These calculated values have been blurred a little, so none is exact

compound  symmetry  system  method  remark  result
La2O3  P-3m1  H migration by the interstitial mechanism, hexagonal, charge +1  approximate HSE06  -  E_mig within the (0 0 1) plane 0.24 eV
3C-CSi  F-43m  Va_Si-B_Si  approximate HSE06  B_Si–v_Si can rearrange into a lower defect; v_Si can rearrange into a lower defect  pairing energy (energy released on pairing) for B_Si⁻ + Va_Si⁰ ⇌ (B_Si–Va_Si)⁻ 0.51 eV
hafnon (HfO4Si)  -  Va_O-F_O  approximate HSE06  -  pairing energy (energy released on pairing) for F_O⁺ + Va_O²⁺ ⇌ (F_O–Va_O)³⁺ 0.53 eV
sinoite (N2OSi2)  -  Va_N-O_N  approximate HSE06  v_N can rearrange into a lower defect  pairing energy (energy released on pairing) for O_N⁺ + Va_N⁺ ⇌ (O_N–Va_N)²⁺ -0.07 eV
rutile O2Sn  P4_2/mnm  Zn_Sn-Sb_Sn  approximate HSE06  -  trap level E_t − E_v (0/-) 0.43 eV
Ag  Fm-3m  W migration by the vacancy mechanism, fcc, on Ag's site, paired with a vacancy of Ag  approximate r²SCAN  The lowest form has the vacancy as far from the guest as the definition allows, so they may repel, and be kept together only by the definition  migration barrier for 3D percolation 1.22 eV
BN  P6_3/mmc  migration of the Ru interstitial, hexagonal, q = +1, unpaired electrons: 1  approximate r²SCAN  If the spin changes on the way, to 3 unpaired electrons, the barrier in r2SCAN could be as low as 1.15 eV; If the spin changes on the way, to 3 unpaired electrons, the barrier in HSE06 could be as low as 1.23 eV  E_mig within the (0 0 1) plane 1.76 eV
wurtzite ZnO  P63mc  S on O's site next to interstitial H  approximate HSE06  -  pairing energy (energy released on pairing) for neutral pair from neutral constituents 0.26 eV
monoclinic HfO2  P2_1/c  Sr_Hf-C_O  approximate HSE06  -  pairing energy (energy released on pairing) for E_F at midgap 2.19 eV
monoclinic O2Zr  -  N_O-Hf_Zr  approximate HSE06  -  pairing energy (energy released on pairing) for Hf_Zr⁰ + N_O⁻ ⇌ (Hf_Zr–N_O)⁻ -0.39 eV
α-quartz SiO2  P3221  Mg on Si's site next to Sn on Si's site  approximate HSE06  -  pairing energy (energy released on pairing) for Mg_Si²⁻ + Sn_Si⁰ ⇌ (Mg_Si–Sn_Si)²⁻ -0.32 eV
GeO2  P3_121  migration of the Be interstitial, α-quartz, q = +2  approximate HSE06  -  migration barrier along [0 0 1] 0.93 eV